# Output of a DFT surrogate for real and hypothetical materials

Within ML-r2SCAN, NaInO2 (sodium indate) (#166) is found to have an isotopically pure average lattice thermal conductivity at room temperature (r2SCAN, BTE) of 11.1 W/m-K.